Surrogate-model predictions

Within ML-estimated DFT-r2SCAN, W migration by the interstitial mechanism in HfSiO4 [I41/amd] (zircon-type, charge +3) is found to have a migration barrier of 1.07 eV.
Within surrogate DFT-r2SCAN, diffusion of the Sb(W)-V(W) complex in W is found to have a migration barrier of 2.31 eV.
Within ML-estimated DFT-HSE06, As interstitial migration in SiC [F-43m] (3C, 1- charge state) is found to have a migration barrier of 1.87 eV.
Sb interstitial migration in LiTaO3 [R3c] (rhombohedral, 1- charge state) was studied in ML-predicted DFT-r2SCAN, where its migration barrier equals 0.75 eV.
Pt migration by the interstitial mechanism in ZnSe [F-43m] (zinc-blende, charge 0) was studied in ML-DFT-r2SCAN, where its migration barrier equals 0.72 eV.
Within ML-predicted DFT-HSE06, Au migration by the interstitial mechanism in GaP [F-43m] (zinc-blende, charge -1) is found to have a migration barrier of 0.71 eV.
Within ML-predicted DFT-r2SCAN, Si interstitial migration in CaF2 [Fm-3m] (fluorite-type, 2- charge state) is found to have a migration barrier of 1 eV.
Bi interstitial migration in HfZrO4 [Pc] (ordered ferroelectric, 5+ charge state) was studied in ML-predicted DFT-HSE06, where its migration barrier equals 2.67 eV.
Ag interstitial migration in MoS2 [P63/mmc] (bulk 2H, 2+ charge state) was studied in ML-predicted DFT-r2SCAN, where its migration barrier equals 0.75 eV.
Within surrogate DFT-r2SCAN, diffusion of the C(N)-V(N) complex in Si2N2O [Cmc21] (orthorhombic, neutral charge state) is found to have a migration barrier of 4.58 eV.
Within estimated DFT-HSE06, Sb interstitial migration in Si3N4 [P63/m] (β-phase, 1+ charge state) is found to have a migration barrier of 0.1 eV.
Diffusion of the P(As)-V(As) complex in AlAs (2- charge state) was studied in estimated DFT-r2SCAN, where its migration barrier equals 2.61 eV.